Estimates from a network trained on simulations for possibly hypothetical materials (not first-principles results):

1. Si4H8I3ClF4 in Immm: ML-r²SCAN+rVV10 electron effective mass for density of states calculations 1.4 mₑ